Estimates for ideal, clean interfaces

Within estimated r²SCAN+rVV10, Cmcm TaB(001) on Pm-3m NbIr3(110) is found to have a work of separation per unit area of 5.2 J m-2.
Cr2O3(10-11) grown on TbN(100) was studied in estimated r²SCAN+rVV10, where its work of separation per unit area equals 2.1 J m-2.
Within estimated r²SCAN+rVV10, CuSe2(101) grown on Cr(100) is found to have a work of separation per unit area of 3.3 J m-2.
Within estimated r²SCAN+rVV10, TaN(11-20) [P-62m] grown on ScAlN2(110) [wurtzite (10-10)] (remark: this method failed a lab check: work of separation) is found to have a work of separation per unit area of 1.8 J m-2.